Surrogate-model predictions

{"formula": "4H-SiC", "sg": "P63mc", "case": "Be on Si's site next to vanadium (V, which isn't a vacancy) on Si's site", "xc": "surrogate HSE06", "remark": "shallow levels aren't counted", "acceptor ionization energy (0/-) [eV]": 0.65}